# A fitted model's guesses for known or invented materials

Q: What does ML-r²SCAN, quasi-harmonic to first order give for ZrNiRuIn (space group F-43m)?
A: The mean linear thermal expansion coefficient at room temperature from r2SCAN is 10.1 ×10⁻⁶ K⁻¹.

Q: What does ML-r²SCAN, quasi-harmonic to first order give for ScVN2 (space group R-3m)?
A: The mean linear thermal expansion coefficient at room temperature from r2SCAN is 7.2 ×10⁻⁶ K⁻¹.

Q: What does ML-r²SCAN, quasi-harmonic to first order give for Be2Ge2P4Ru7 (space group P4/mmm)?
A: The mean linear thermal expansion coefficient at room temperature from r2SCAN is 8.6 ×10⁻⁶ K⁻¹.

Q: What does ML-r²SCAN, quasi-harmonic to first order give for Ba4InGa3 (space group Pmm2)?
A: The mean linear thermal expansion coefficient at room temperature from r2SCAN is 18.1 ×10⁻⁶ K⁻¹.

Task: estimate the ML-r²SCAN+rVV10 result for Mg3ZnIn8S16 (space group P2/m).
Answer: average linear thermal expansivity at room temperature 9.0 ×10⁻⁶ K⁻¹

Task: estimate the ML-r²SCAN, quasi-harmonic to first order result for Ba2Na8Be6WO15 (space group P-4m2).
Answer: mean linear thermal expansion coefficient at room temperature from r2SCAN 14.4 ×10⁻⁶ K⁻¹

Task: estimate the ML-r²SCAN, quasi-harmonic to first order result for double perovskite Ca3WO6.
Answer: mean linear thermal expansion coefficient at room temperature from r2SCAN 9.2 ×10⁻⁶ K⁻¹

Task: estimate the ML-r²SCAN+rVV10, quasi-harmonic to first order result for Ca4LaN5 (space group I4/mmm).
Answer: mean linear thermal expansion coefficient at room temperature from r2SCAN 13.6 ×10⁻⁶ K⁻¹